{"compound": "BaRhTaO6", "space_group": "P312", "system": "(0001) surface plane, from the bulk band edges", "method": "ML-DFT-HSE06", "ionisation energy [eV]": 4.27}
{"compound": "amorphous 81.6ZrO2-14.9Ta2O5-3.4TiO2 (mol%)", "method": "ML-r2SCAN+rVV10", "remark": "a learned potential made the glass", "Young's modulus [GPa]": 127}